Neural-network predictions for real and hypothetical materials (not simulated directly):

ML-DFT (r2SCAN) run on V6ON (P-31c) finished: stiffness coefficient c33 = 387 GPa
ML-DFT (r2SCAN) run on Mg3Sc23CoBi3Au12 (P-3m1) finished: stiffness coefficient c33 = 130 GPa
ML-DFT (r2SCAN) run on GaTi4S8 (C2/m) finished: stiffness coefficient c33 = 69 GPa
ML-DFT (r2SCAN) run on Cu2CdGaSe3N (Cm) finished: stiffness coefficient c33 = 102 GPa
ML-r2SCAN+rVV10 run on AgBe2SeO3 (R-3m) finished: stiffness coefficient c33 = 187 GPa
ML-DFT (r2SCAN) run on La2Zn12Pt5 (R-3m) finished: stiffness coefficient c33 = 195 GPa
ML-DFT (r2SCAN) run on Sr2Na3Al3Ge4 (P-62m) finished: stiffness coefficient c33 = 79 GPa
ML-DFT (r2SCAN) run on Rb2SrMo2O8 (R-3m) finished: stiffness coefficient c33 = 75 GPa
ML-DFT (r2SCAN) run on V5Mo4Cr2 (P-1) finished: stiffness coefficient c33 = 293 GPa
ML-r2SCAN+rVV10 run on YZn6In3Ag3S14 (P-3m1) finished: stiffness coefficient c33 = 106 GPa
ML-DFT (r2SCAN) run on BaZn10N3 (P-1) finished: stiffness coefficient c33 = 119 GPa
ML-DFT (r2SCAN) run on ZnSn(PO4)2 (C2/m) finished: stiffness coefficient c33 = 126 GPa
ML-r2SCAN+rVV10 run on Ga7Ag5TeSe10 (C2) finished: stiffness coefficient c33 = 79 GPa
ML-DFT (r2SCAN) run on LaTa2 (P6_3/mmc) finished: stiffness coefficient c33 = 142 GPa
ML-DFT (r2SCAN) run on BaCoIrAs2 (I-4m2) finished: stiffness coefficient c33 = 102 GPa
ML-r2SCAN+rVV10 run on Ta4Ni2Te12Mo3S6 (Amm2) finished: stiffness coefficient c33 = 49 GPa
ML-r2SCAN+rVV10 run on C12H40As2Ce3N8S8 (P-1) finished: stiffness coefficient c33 = 33 GPa
ML-DFT (r2SCAN) run on Na2La2Ti3O10 (Imma) finished: stiffness coefficient c33 = 209 GPa
ML-DFT (r2SCAN) run on BaRu2Al9 (P6/mmm) finished: stiffness coefficient c33 = 139 GPa
ML-DFT (r2SCAN) run on Zr4PtZn5 (P4/mmm) finished: stiffness coefficient c33 = 159 GPa
ML-DFT (r2SCAN) run on Ru2AuGa3 (P4/mmm) finished: stiffness coefficient c33 = 265 GPa
ML-DFT (r2SCAN) run on Ba7Hf4Mg3ZnCd2O21 (C2/m) finished: stiffness coefficient c33 = 229 GPa
ML-DFT (r2SCAN) run on PtAg3Zn4 (P4/mmm) finished: stiffness coefficient c33 = 124 GPa
ML-r2SCAN+rVV10 run on MgAl6(SO4)4(OH)12 (R-3m) finished: stiffness coefficient c33 = 118 GPa